Surrogate-model predictions

Pb (001) in contact with MoSi2 (001) / ML-estimated r2SCAN+rVV10 (remark: this method has passed no lab check, and failed one on pairs that react) / ideal work of separation (W_sep) 1.4 J m⁻²
Pm-3m MgPd (110) covered by P6_3/m Nb3Se4 (10-10) / ML-estimated r2SCAN+rVV10 / separation work 1.2 J m⁻²